Machine-learning estimates, not calculations

formula; functional; remark; ideal work of separation [J/m^2]
PrMg2(100) on a bcc W(100) substrate; ML-predicted r2SCAN+rVV10; -; 3.53
I4/mcm TiSb2(110) on Pnna SnWO4(010); ML-predicted r2SCAN+rVV10; this method failed a lab check: work of separation; 0.65
Au(111) on a Ti3Ge(110) substrate; ML-predicted r2SCAN+rVV10; -; 3.14
LaNi2(110) on an Al(111) substrate; ML-predicted r2SCAN+rVV10; -; 2.71
YSe(100) on a MoP(10-11) substrate; ML-predicted r2SCAN+rVV10; -; 2.4
CoSn2(101) on a Cu6Sn5(110) substrate; ML-predicted r2SCAN+rVV10; -; 1.48
Pm-3m NdCd(110) on P-4m2 Si3Ge(112) [diamond structure (110)]; ML-predicted r2SCAN+rVV10; this method failed a lab check: work of separation; 2.48
LaYO3(100) on a MgTi2O5(001) substrate; ML-predicted r2SCAN+rVV10; -; 1.37
MoSi2(001) on a Ba2ZnN2(101) substrate; ML-predicted r2SCAN+rVV10; this method failed a lab check: work of separation; 0.67
Pbca HfO2(010) on Cmcm CsCuO(100); ML-predicted r2SCAN+rVV10; -; 1.29
Fd-3m ZrMo2(100) on I4/mmm HfH2(101); ML-predicted r2SCAN+rVV10; -; 3.11
Hf(10-11) on a ZnSnSb2(100) substrate; ML-predicted r2SCAN+rVV10; this method failed a lab check: work of separation; 2.28
Ir(001)/B-ended aluminium diboride-type MgB2(10−14) stack; ML-predicted r2SCAN+rVV10; this method has passed no lab check, and failed one on pairs that react; 4.21
HfH2(101) on a ScPd3(100) substrate; ML-predicted r2SCAN+rVV10; -; 3.19
Cmcm ZrSi(111) on Fm-3m YSe(100); ML-predicted r2SCAN+rVV10; -; 1.43
NbIr3(111) on a MgBr2(0001) substrate; ML-predicted r2SCAN+rVV10; this method failed a lab check: work of separation; 0.44
AlGaAs2(112) [zincblende (110)] on a LaOF(100) substrate; ML-predicted r2SCAN+rVV10; -; 1.55
Hf(0001) on HfN(001) (rock salt structure); ML-predicted r2SCAN+rVV10; this method has passed no lab check, and failed one on pairs that react; 2.97
ZrW2(100) on a HoAs(100) substrate; ML-predicted r2SCAN+rVV10; -; 2.46
ZrPtGe(101) on a rhombohedral InSe(0001) substrate; ML-predicted r2SCAN+rVV10; this method failed a lab check: work of separation; 0.85
TbHg(100) on a KErTe2(0001) substrate; ML-predicted r2SCAN+rVV10; this method failed a lab check: work of separation; 0.92
YH2(111) on a TbMg(100) substrate; ML-predicted r2SCAN+rVV10; -; 1.72
Mo2N(100) on a tetragonal PbTiO3(210) substrate; ML-predicted r2SCAN+rVV10; this method failed a lab check: work of separation; 2.1
LiTa3O8(110) on a cubic CuI(110) substrate; ML-predicted r2SCAN+rVV10; -; 0.33